A fitted model's guesses for materials that may not exist (not calculations)

Calculations on a VRhPt$_{2}$(010) slab (Ama2) with ML-RPBE yield a CO adsorption energy (RPBE) of -1.46 eV.

Calculations on the (11-20) surface of Sb7As3Se12 (R3m) with ML-RPBE yield a RPBE adsorption energy of H of 0.35 eV.

With ML-r²SCAN, we obtain for a CuOsAs(101) slab (Pnma) a ΔE_CO* (r2SCAN) of -2.26 eV.

Calculations on the (11-1) surface of Ti4RuGe (Pm) with ML-BEEF-vdW, on RPBE's structures yield a N adsorption energy (BEEF-vdW) of -2.76 eV.

Calculations on a W$_{3}$FeB$_{3}$(130) slab (Cmcm) with an ML model of the study of adsorption in HSE06+D4 (starting from r2SCAN's structures) yield a HSE06+D4 adsorption energy of oxygen of -1.50 eV.

With an ML model of the study of adsorption in HSE06 (starting from r2SCAN's structures), we obtain for the (100) surface of CuZn2GaTe4 (I-42m) a HSE06 adsorption energy of CO of -0.41 eV.

With ML-RPBE, we obtain for a WPd$_{2}$(0001) slab (P6$_{3}$/mmc) a RPBE adsorption energy of N of 0.75 eV.

Calculations on the (110) surface of Y11Co9Ni2Pb6 (Cmm2) with ML-r²SCAN yield a ΔE_S* (r2SCAN) of -3.34 eV.

With an ML model of the study of adsorption in HSE06 (starting from r2SCAN's structures), we obtain for a NaGdO$_{2}$(01$\bar{1}$8) slab (R$\bar{3}$m) a H adsorption energy (HSE06) of 0.67 eV.

With an ML model of the study of adsorption in HSE06 (starting from r2SCAN's structures), we obtain for the (102) surface of GaAsO4 (P21/c) a H adsorption energy (HSE06) of -0.24 eV.

With ML-RPBE, we obtain for a Cd$_{3}$TeSe$_{2}$(010) slab (Cc) a RPBE adsorption energy of C of 4.80 eV.

Calculations on a Bi$_{4}$Ir$_{6}$O$_{19}$(110) slab (I23) with ML-RPBE yield a RPBE adsorption energy of O of 1.38 eV.

With ML-RPBE, we obtain for a LiMg$_{3}$(111) slab (Pm$\bar{3}$m) a CO adsorption energy (RPBE) of -0.46 eV.

Calculations on a GdCu$_{4}$Ru(110) slab (F$\bar{4}$3m) with an ML model of the study of adsorption in HSE06+D4 (starting from r2SCAN's structures) yield a HSE06+D4 adsorption energy of hydrogen of -0.99 eV.

With ML-r²SCAN, we obtain for a CaPd$_{5}$C$_{3}$(112) slab (P4/mmm) a ΔE_O* (r2SCAN) of -0.48 eV.

With ML-r²SCAN, we obtain for a ZrNbW$_{14}$(021) slab (Cmmm) a ΔE_H* (r2SCAN) of -0.98 eV.

With ML-RPBE, we obtain for the (11-1) surface of V11Cr5 (Pm) a RPBE adsorption energy of N of -2.42 eV.

Calculations on the (210) surface of CaTeIn (Pnma) with ML-RPBE yield a RPBE adsorption energy of C of 4.08 eV.

With ML-r²SCAN, we obtain for a Na$_{2}$Bi$_{2}$PaSe$_{6}$(201) slab (C2/m) a ΔE_N* (r2SCAN) of 0.85 eV.

Calculations on a Fe$_{2}$MnAl(110) slab (Fm$\bar{3}$m) with ML-r²SCAN yield a ΔE_O* (r2SCAN) of -1.36 eV.

With ML-r²SCAN, we obtain for an InSbSe(0001) slab (P$\bar{3}$m1) a ΔE_F* (r2SCAN) of 1.00 eV.

With ML-RPBE, we obtain for an AuRhPt(001) slab (P4/nmm) a RPBE adsorption energy of O of 2.77 eV.

Calculations on a Zn$_{2}$Ir$_{2}$Pd(105) slab (I4/mmm) with ML-RPBE yield a RPBE adsorption energy of O of 0.58 eV.

Calculations on a Fe$_{7}$Bi$_{2}$TeIr$_{4}$Pd$_{16}$(10$\bar{1}$1) slab (P$\bar{6}$m2) with ML-RPBE yield a RPBE adsorption energy of C of 2.24 eV.

With an ML model of the study of adsorption in HSE06+D4 (starting from r2SCAN's structures), we obtain for a CdAu$_{2}$SiN$_{4}$(110) slab (Pmn2$_{1}$) a HSE06+D4 adsorption energy of sulfur of -0.30 eV.

Calculations on the (113) surface of CoNi15 (P4/mmm) with an ML model of the study of adsorption in HSE06+D4 (starting from r2SCAN's structures) yield a HSE06+D4 adsorption energy of sulfur of -2.26 eV.

With ML-r²SCAN, we obtain for the (101) surface of NdPd2Sn3 (Pbcm) a ΔE_H* (r2SCAN) of -0.22 eV.

Calculations on the (001) surface of Ti2GeSb (P21/m) with an ML model of the study of adsorption in HSE06 (starting from r2SCAN+rVV10's structures) yield an O adsorption energy (HSE06) of -0.82 eV.

Calculations on a Pd$_{7}$AgSe$_{2}$(116) slab (I4/mmm) with ML-r²SCAN yield a ΔE_H$_{2}$O* (r2SCAN) of -0.45 eV.

With ML-r²SCAN, we obtain for the (011) surface of Ti3IrC (Imma) a ΔE_CO* (r2SCAN) of -2.78 eV.

Calculations on the (10-10) surface of LiSrP (P63/mmc) with ML-RPBE yield a RPBE adsorption energy of N of 1.05 eV.

With an ML model of the study of adsorption in HSE06 (starting from r2SCAN's structures), we obtain for a perovskite GdCrO$_{3}$(121) slab a HSE06 adsorption energy of OH of -0.41 eV.